Properties predicted by machine learning for real and hypothetical materials (not simulated directly)

With ML-hybrid DFT (HSE06), we obtain for interstitial F in W5O12F6 [P1] (remark: further charges may be stable) a transition level ε(0/−) measured from the VBM of 1.9 eV.